Machine-learning estimates, not calculations

When Hᵢ–Oᵢ in zinc-blende gallium(III) arsenide (space group #216) is calculated with ML-estimated HSE06, the complex binding energy (positive if bound) for p-type limit, E_F = E_v is 0.46 eV.

We ran ML-HSE06 on W_Hf–Cuᵢ in monoclinic hafnium dioxide and found that its complex binding energy (positive if bound) for (W_Hf-Cuᵢ)[-1] from W_Hf[0] + Cuᵢ[-1] is 0.8 eV.

When Au_C–Clᵢ in 4H-carborundum is calculated with estimated HSE06, the complex binding energy (positive if bound) for (Au_C-Clᵢ)[+2] from Au_C[+1] + Clᵢ[+1] is 0.57 eV.

When Ta_Zn–Cuᵢ in wurtzite zinc(II) oxide (space group #186) is calculated with estimated HSE06, the complex binding energy (positive if bound) for neutral defects is -0.18 eV.

We ran ML-HSE06 on Al_Ga–Hf_In in CuAu-I ordered As₂GaIn (space group #115) (alloy in an ordered configuration) and found that its complex binding energy (positive if bound) for (Al_Ga-Hf_In)[+1] from Al_Ga[0] + Hf_In[+1] is -0.04 eV.

We ran ML-estimated HSE06 on Be_Al–F_O in corundum (aluminium oxide) and found that its complex binding energy (positive if bound) for (Be_Al-F_O)[+1] from Be_Al[0] + F_O[+1] is 0.49 eV.

We ran ML-HSE06 on a complex of a substitutional Pd atom and the vanadium interstitial in diamond cubic elemental silicon and found that its complex binding energy (positive if bound) for (Pd_Si-vanadiumᵢ)[0] from Pd_Si[-1] + vanadiumᵢ[+1] is 1.47 eV.

We ran ML-estimated HSE06 on Ga_O–Si_Zr in monoclinic zirconium oxide and found that its complex binding energy (positive if bound) for (Ga_O-Si_Zr)[0] from Ga_O[0] + Si_Zr[0] is 2.05 eV.

When La on Be's site next to Te on O's site in wurtzite BeO (space group P63mc) is calculated with estimated HSE06, the complex binding energy (positive if bound) for p-type limit, E_F = E_v is -0.7 eV.

We ran estimated HSE06 on Al_Ga–Nb_Ga in alpha-gallium(III) nitride and found that its complex binding energy (positive if bound) for (Al_Ga-Nb_Ga)[+1] from Al_Ga[0] + Nb_Ga[+1] is 0.03 eV.

We ran estimated HSE06 on Ag on Zr's site next to F on O's site in HfZrO4 (space group Pc) (an ordered alloy) and found that its complex binding energy (positive if bound) for neutral defects is 5.16 eV.

We ran ML-predicted HSE06 on Cl_C–Cᵢ in cubic diamond (carbon) and found that its complex binding energy (positive if bound) for n-type limit, E_F = E_c is 5.58 eV.